Approximate values from a learned model.

ML-r²SCAN+rVV10 with HSE06 band edges run on Hf3Ge(110) on an indium arsenide (111)A substrate (remark: this method failed a lab check) finished: n-SBH = -0.18 eV
ML-HSE06 on a learned potential's paths run on Li2SeO3 [P21/c], Li migration by the vacancy mechanism, charge: 1, path: the easiest finished: migration barrier = 0.50 eV
ML-DFT (r2SCAN) run on Cd2Ta2O7 [#12] finished: hole eff. mass = 1.96 mₑ
ML-hybrid DFT (HSE06) run on Gd12Ho4Ga8O35 [#1], (100) surface, from the bulk band edges (remark: 4f levels left out) finished: ionization energy = 4.68 eV
ML-r²SCAN+rVV10 run on K7TaAs4 [#31] finished: hole eff. mass = 5.1 mₑ
ML-DFT (r2SCAN) run on Mg9Nb7O24 [#146], (11-26) surface finished: ionization energy = 3.50 eV
ML-DFT (r2SCAN) run on Pt3Hf deposited on a-SiO2 (remark: a learned potential made the glass; this method failed a lab check) finished: effective workfunction Φ_eff = 4.59 eV
ML-r²SCAN+rVV10 with HSE06 band edges run on I4/mcm CoSn2(110) on P63/mmc MoSe2(0001) (remark: this method failed a lab check) finished: n-SBH = 0.56 eV
an ML model of a dielectric-dependent hybrid + spin-orbit coupling run on lanthanum lutetium oxide/strontium stannate heterostructure, (001) orientation, at the in-plane lattice constant of Sr0.5Pb0.5Zr0.25Ti0.75O3 (remark: this method failed a lab check) finished: valence band offset E_v(LaLuO3) − E_v(SrSnO3) = 1.24 eV
ML-DFT (r2SCAN) run on LaGe3Si [#107] finished: bulk modulus B_0 = 75 GPa
ML-DFT (r2SCAN) run on Ni4B3/gallium nitride (000-1) metal-semiconductor junction finished: interfacial energy = 1.82 J m-2
ML-hybrid DFT (HSE06) run on TlIn2AlF6 [#2], V_In center (remark: further charges may be stable) finished: transition level ε(0/-1) measured from the VBM = 0.73 eV
ML-DFT (r2SCAN) run on Ba2Mn4CuSb3 [#115] finished: plasma frequency ω_p = 0.96 eV
ML-DFT (r2SCAN) run on CaCu2TiSi [Imm2] finished: shear modulus of elasticity = 45.0 GPa
ML-r²SCAN+D4 run on Zr2SnTe2 [#165], (0001) surface finished: workfunction = 5.19 eV
ML-HSE06 + spin-orbit coupling run on AlxGa1−xN (x = 0.375)/MgxZn1−xO (x = 0.1875) heterostructure, (0001) orientation, at the in-plane lattice constant of ZnO (remark: this method failed a lab check) finished: conduction band offset E_c(Mg0.1875Zn0.8125O) − E_c(Al0.375Ga0.625N) = -0.50 eV
ML-DFT (r2SCAN) run on RhS [P213], neutral Rh vacancy, Rh-rich finished: defect formation enthalpy ΔH_f = 0.76 eV
ML-DFT (r2SCAN) run on LiAlTeSe [#9], (010) surface, from the bulk band edges finished: ionization energy = 6.06 eV
ML-DFT (r2SCAN) run on Cs2U3HfO12 [#166], (10-11) surface, from the bulk band edges finished: ionization energy = 5.98 eV
ML-DFT (r2SCAN) run on Y(HCO2)3 [R3m] (remark: without LO-TO splitting) finished: highest optical phonon frequency at Γ = 3087 1/cm
ML-r²SCAN+rVV10 with HSE06 band edges run on matlockite-structured lanthanum oxybromide (001) covered by CuPd(110) finished: n-SBH = 1.63 eV
an ML model of a learned potential run on a-Si0.62Ta0.22Y0.16O2.03 finished: mass density (ρ) = 3.81 g cm⁻³
ML-r²SCAN with HSE06 band edges run on Sr5(BO3)3F [Pnma], Sb on O's site (remark: further charges may be stable) finished: transition level ε(0/-1) measured from the VBM = 3.30 eV
ML-DFT (r2SCAN) run on CdAs2O6 [#60] finished: conduction-band effective mass = 0.28 mₑ